* Cu3TaSeS3 in R3m, neutral S vacancy, S-rich: ML-r2SCAN defect formation energy 4.08 eV
* AlGa2V8 in C2/m, neutral gallium-site vacancy (v_Ga), Ga-rich limit: ML-r2SCAN defect formation energy 3.16 eV
* Hf5ScMg6N12 in P2/m, neutral nitrogen-site vacancy (V_N), N-rich limit: ML-r2SCAN defect formation energy -0.18 eV
* Ba16Te7SO40 in P-1, neutral oxygen-site vacancy (V_O), O-rich limit: ML-r2SCAN defect formation energy 1.64 eV